formula  space group  case  functional  remark  result
YZnPO  R-3m  Al on Zn's site  ML-HSE06 hybrid DFT  further charges may be stable  transition level above valence band (+1/0) 1.90 eV
CaMgSi2  Pnma  -  ML-r2SCAN meta-GGA  -  estimated band gap 0.00 eV
monoclinic MgHfTa2O8  C2/c  -  ML-HSE06 hybrid DFT  -  static permittivity 18.2
crystalline ZrAlN2 on amorphous Al2O3 with 4.5 O/nm² between them  -  -  ML-r2SCAN meta-GGA  a learned potential made the glass; this method failed a lab check  effective work function 3.78 eV
orthorhombic CuCd2BS4  Pmc2_1  -  ML-r2SCAN meta-GGA  -  static permittivity 9.8
amorphous Ta65Al35 oxynitride with 42% N  -  -  ML-r2SCAN with HSE06's shift  a learned potential made the glass; this method failed a lab check  estimated Tauc gap 3.44 eV
Ag(001) deposited on HfC(001) (rock salt structure)  -  -  ML-r2SCAN+rVV10  this method failed a lab check  work of separation 1.69 J/m²
amorphous Mg83Zr17 oxide  -  -  ML-r2SCAN+rVV10  a learned potential made the glass  formation energy -3.04 eV/atom